Calculated results with some random noise added

Compound  Case  Theory  E_bind (E_F at the CBM, positive if bound) [eV]
m-HfO2  (H_i + Mg_Hf) complex  approximate HSE  -0.18